Formula	Symmetry	Theory	Remark	Result
glassy In$_{0.59}$Ga$_{0.21}$Sn$_{0.2}$O$_{1.6}$	-	ML-r²SCAN	a learned potential made the glass	low-frequency dielectric constant 15.1
MgPd$_7$Sb$_2$	I4/mmm	ML-r²SCAN	-	predicted band-gap energy 0.00 eV